Estimated by a model fitted to DFT

1. cubic YB₁₂(110)/cubic RuAl(110): ML-r²SCAN+rVV10 interface separation energy 4.7 J/m²